Estimates, from a fitted model

For each compound: ML-estimated atomic volume [Å³]; ML-estimated Debye temperature [K]; ML-estimated polycrystalline shear modulus [GPa]; ML-estimated enthalpy of formation from the elements [eV/atom]
AgH6C6BrO4 is 11.30 240 7.2 -0.44
Ca0.35Sr0.65Al2Si2O8 is 13.16 560 45 -3.4
CrH6C2Br3O2 is 14.69 200 6.4 -0.68
KGeF5 is 14.90 260 12 -2.9
Na3AsS2O2 is 18.97 300 14 -1.4
BaCuLa2Se4 is 27.7 220 27 -1.9
RbBiP2S6 is 24.9 200 12 -0.61
MgSiNi is 14.15 470 56 -0.44
W2BiCuSe8 is 23.8 180 18 -0.33
cryolite-type Na3GaF6 is 12.27 410 26 -3.1
Bi2Br4O13 is 15.46 230 18 -0.29
TiLi12H36Ba4N2O32 is 9.69 380 16 -1.6
InH6C3O9 is 10.33 320 13 -1.2
CuLi4SeO5 is 10.74 450 32 -1.7
AgC2N is 15.09 190 10 0.53
Zn2Ni(ONa)6 is 13.71 390 28 -1.6
ClSe2 is 28.3 150 7.3 -0.21
Na0.92Rb0.08Br is 28.0 210 11 -1.9
K14Si16Zn (space group Pmn2_1) is 30.6 250 9 -0.16
EuY2BSe3O15 is 13.23 380 37 -2.2
SrSm2CuO5 (space group Pnma) is 13.80 400 62 -3.0
Ir13La (space group Fm-3c) is 15.53 320 150 -0.11
BaTe0.85S0.15 is 40.8 180 19 -2.1
K3BTe3 is 37.0 140 6.6 -0.79